Machine-learning estimates, not calculations

| Formula | Space group | System | Theory | Remark | Result |
|---|---|---|---|---|---|
| α-Al2O3 | R-3c | complex of Li at a site normally held by Al and the V_O defect at nearest-neighbour separation | ML-HSE06 | - | association energy for Li_Al(0) + v_O(+2) → Li_Al–v_O(+2) 1.29 eV |
| monoclinic ZrO2 | - | interstitial C atom directly beside substitutional Hf on the Zr site | ML-HSE06 | - | binding energy of the +1 complex 0.03 eV |
| BN | F-43m | extra, interstitial N atom beside a Sc_B substitution | ML-HSE06 | - | complex binding energy, Sc_B(0) + N_i(0) → Sc_B–N_i(0) 0.66 eV |
| HfO2 | - | N in interstitial configuration, q = -1, polar orthorhombic | ML-r2SCAN | - | activation energy for migration 0.91 eV |
| β-Ga2O3 | - | Li on Ga's site next to W on Ga's site | ML-HSE06 | - | binding energy of the neutral pair 4.88 eV |
| 4H-SiC | P63mc | Bi on C's site next to vanadium (V, which isn't a vacancy) on Si's site | ML-HSE06 | - | binding energy (positive = bound) for Fermi level in the middle of the gap 1.06 eV |
| SnO | P4/nmm | mobile interstitial Hf with charge +4, tetragonal | ML-estimated r2SCAN | - | diffusion barrier 1.38 eV |
| wurtzite AlN | - | substitutional Se on the N site immediately neighbouring a single S atom replacing N | estimated HSE06 | - | fixed-charge binding energy (q = +2) -0.5 eV |
| β-Si3N4 | P63/m | Fe_Si-Ti_Si pair | ML-estimated HSE06 | - | pair binding energy for a Fermi level at mid-gap 0.18 eV |
| zinc-blende GaAs | - | In_Ga-Cl_i pair | estimated HSE06 | - | energy lowering upon pairing, In_Ga(0) + Cl_i(+1) → In_Ga–Cl_i(+1) 0.08 eV |
| In0.5Ga0.5As, with In and Ga in alternate (001) planes (the real alloy is mostly random) | - | Ca on In's site next to Ni on In's site | estimated HSE06 | shallow levels aren't counted | position of the -1/-2 level above the VBM 0.4 eV |
| bixbyite In2O3 | - | 0 state of Te on O moving with a neighbouring V_O | surrogate HSE06 | - | rate-limiting migration barrier 3.37 eV |
| wurtzite GaN | P63mc | nearest-neighbour pair of substitutional Cl on the N site and the Re-on-Ga substitution | surrogate HSE06 | shallow levels aren't counted | transition level below conduction band (+1/0) 0.02 eV |
| silicon | - | first-neighbour pair formed by an interstitial Cr atom and F at an interstitial site | estimated HSE06 | - | reaction energy gain for Cr_i(+1) + F_i(+1) → Cr_i–F_i(+2) -0.07 eV |
| crystalline InGaZnO4, with Ga and Zn ordered in rows | - | P_Zn substitution next to a F atom at an interstitial site | ML-estimated HSE06 | - | association energy for P_Zn(+3) + F_i(-1) → P_Zn–F_i(+2) 1.31 eV |
| α-quartz SiO2 | - | interstitial Ga atoms in the +1 charge state | ML-predicted HSE06 | - | migration enthalpy 0.37 eV |